Estimates, from a fitted model

For each compound: ML-estimated polycrystalline Young's modulus [GPa]; ML-estimated incompressibility [GPa]; ML-estimated temperature of fusion [K]; ML-estimated total thermal conductivity [W/(m K)]
KV7Mo3O27 = 92 67 988 2.54
Ta0.3Fe0.7 = 277 231 2007 11.1
HfNbTaMnVC5 = 402 272 2634 12.7
Hf3NiC2 = 266 198 2509 17.8
MnAlIr2 = 275 249 2032 21.8
Er6Be2S11 = 95 82 1799 1.81
CaFeP2O7 (P21/c) = 107 74 1334 2.60
Fe5Ni4Pt = 195 178 1648 91